We used a machine-learned model to estimate what the named method would give for every value below; these are not calculations or measurements. Some random noise has been added.

The dopant segregation energy for Zn at a site normally held by Si at the interface of SiGe(001) with an overlayer of ZrGe (FeB type) (remark: an idealized interface), according to ML-estimated r2SCAN, is about -0.9 eV.
ML-estimated r2SCAN best-site segregation energy (interface minus semiconductor interior) for the Cr interstitial at the interface that Si(001) forms with LaPd3 (relaxed from COD 1523422) (remark: an idealized interface): about -1.9 eV.
If you need the bulk-to-interface transfer energy (dopant energy at the best interface site minus that in the semiconductor) for one Au atom in an interstitial position at the amorphous AlO1.29N0.14/Si(001) interface (remark: an idealized interface; a learned potential made the glass), ML-estimated r2SCAN gives about -0.7 eV.
For one Pt atom in an interstitial position at the buried interface of Pd-covered Si(110) (remark: an idealized interface), we find the ML-estimated r2SCAN best-site segregation energy (interface minus semiconductor interior) to be about -2.6 eV.
The short answer is that the ML-estimated r2SCAN interfacial segregation energy for C occupying one Ge site at the interface of Ge(110) with an overlayer of Ti (remark: an idealized interface) is -1.67 eV.
For reference, the ML-estimated r2SCAN segregation energy for interstitial Mn placed at the In-on-Si(110) interface (remark: an idealized interface) is -0.9 eV.
At the ML-estimated r2SCAN level, the segregation energy for amorphous Si0.7Ge0.3O2 on Si(001) with P at a site normally held by Si at the interface (remark: an idealized interface; a learned potential made the glass) is about -0.7 eV.
For an extra Zn atom between lattice sites at the interface of MoSi2 (MoSi2 type) on Ge(111) (remark: an idealized interface), ML-estimated r2SCAN gives the interfacial segregation energy as -2.08 eV.
ML-estimated r2SCAN predicts the best-site segregation energy for substitutional Be in the interfacial region of V3Ge/Si(110) (remark: an idealized interface) to be about -1.6 eV.
The segregation energy (dopant energy at the best interface site minus that inside the semiconductor) that ML-estimated r2SCAN assigns to substitutional Te at the junction of Sb and Si(110) (remark: an idealized interface) is -0.95 eV.
In this work, the minimum segregation energy (interface minus semiconductor interior, at the most favourable site) for an interstitial Ru atom at the Si(001) face beneath a layer of PtGe2 (remark: an idealized interface) at the ML-estimated r2SCAN level is -2.0 eV.
The ML-estimated r2SCAN functional places the bulk-to-interface segregation energy for the Mn_i defect at the buried interface of Gd3Si5-covered Ge(111) (remark: an idealized interface) at about -3.6 eV.
Our ML-estimated r2SCAN estimate of the segregation energy for substitutional Ga in the interfacial region of V3Si/SiGe(001) (remark: an idealized interface) is -0.3 eV.
ML-estimated r2SCAN predicts the energy of segregation (dopant at the optimal interface site minus dopant in the semiconductor) for Mo at an interstitial site at the buried interface of Ni5Ga3-covered Si(001) (remark: an idealized interface) to be -2.6 eV.
Next is the VCoSi/Si(111) heterointerface hosting a single Ta interstitial (remark: an idealized interface), where ML-estimated r2SCAN puts the segregation energy (energy change on moving the dopant from inside the semiconductor to its most stable interface site) at -2.7 eV.
The ML-estimated r2SCAN prediction for the segregation energy (minimum dopant energy over interface sites minus its energy within the semiconductor) of interstitial Pd at the interface between amorphous Ga0.7La0.3O1.5 and Si(001) (remark: an idealized interface; a learned potential made the glass) is -0.16 eV.
The entry for a single Te atom replacing Si at an interface site in the Yb/Si(110) stack (remark: an idealized interface) records the ML-estimated r2SCAN best-site segregation energy (interface minus semiconductor interior) as -2.60 eV.
